Calculated results with some random noise added

approximate r²SCAN gives interstitial titanium diffusion in zinc-blende ZnSe (2+ charge state, unpaired electrons: 2) (remark: The search reached its limit of time before it had tried every likely hop, so a lower path is likelier than usual) a migration barrier (in all three dimensions) of 1.29 eV.

approximate HSE06 gives S on O's site next to interstitial Li in wurtzite ZnO (P63mc) a binding energy (positive if they attract) (Fermi level at the conduction band's bottom) of -0.2 eV.

approximate HSE06 predicts that S on N's site next to S on N's site in wurtzite AlN (P63mc) has a binding energy (positive if they attract) (Fermi level at the valence band's top) of -0.49 eV.

approximate HSE06 predicts that the point defect H_i in rutile titanium(IV) oxide (P4_2/mnm) (remark: sensitive to the host's soft mode) has a transition level above valence band (+1/0) of 3.39 eV.

approximate HSE06 gives a nearest-neighbor P_Si–C_i pair in 4H-carborundum a binding energy (positive if they attract) (P_Si(+1) + C_i(+1) → P_Si–C_i(+2)) of -0.54 eV.

approximate HSE06 gives a nearest-neighbor Ag_Cd–P_Te pair in zinc-blende cadmium(II) telluride (F-43m) (remark: the host may rearrange around Ag_Cd–P_Te(0)) a transition level above valence band (0/-1) of 0.85 eV.

approximate HSE06 gives a nearest-neighbor Mg_B–Va_N pair in h-boron nitride (P6_3/mmc) a binding energy (positive if they attract) (Mg_B(-1) + v_N(+1) → Mg_B–v_N(0)) of 4.35 eV.

approximate HSE06 gives N on O's site next to Nb on Sn's site in rutile SnO2 (P42/mnm) a binding energy (positive if they attract) (between neutral defects) of 1.16 eV.

approximate HSE06 gives a nearest-neighbor N_O–Y_Zr pair in baddeleyite (zirconium oxide) a binding energy (positive if they attract) (N_O(+2) + Y_Zr(-1) → N_O–Y_Zr(+1)) of 0.36 eV.

approximate HSE06 gives a nearest-neighbor Al_Zr–W_Hf pair in ordered Hf0.5Zr0.5O2 (Pc) (alloy in an ordered configuration) (remark: some electrons of Al_Zr–W_Hf(-4) may be the host's own; some electrons of W_Hf(-3) may be the host's own) a binding energy (positive if they attract) (Al_Zr(-1) + W_Hf(-3) → Al_Zr–W_Hf(-4)) of -0.4 eV.

approximate HSE06 predicts that a nearest-neighbor Ga_As–In_Ga pair in cubic gallium monoarsenide has a transition level above valence band (+1/0) of -0.39 eV.

approximate HSE06 gives a nearest-neighbor Al_Si–Ga_Si pair in alpha-quartz silicon(IV) oxide a binding energy (positive if they attract) (Al_Si(0) + Ga_Si(0) → Al_Si–Ga_Si(0)) of 0.49 eV.